ML estimates for known or invented materials (not first-principles results):

We ran ML-HSE06 on Li2Zr4O9 (P-3c1) (remark: without LO-TO splitting) and found that its top zone-centre optical mode is 779 cm⁻¹. We ran ML-r2SCAN on W$_{62}$Al$_{38}$ metallic glass (remark: a learned potential made the glass) and found that its gravimetric density is 13.2 g/cc. When hexagonal Ru(0001)/cubic Tl₂PtCl₆(110) is calculated with ML-r²SCAN+rVV10 with HSE06 band edges (remark: this method failed a lab check), the electron barrier height is 0.2 eV. We ran ML-r2SCAN on amorphous Si28Ni57Ta15 (remark: a learned potential made the glass) and found that its gravimetric density is 9.5 g/cc.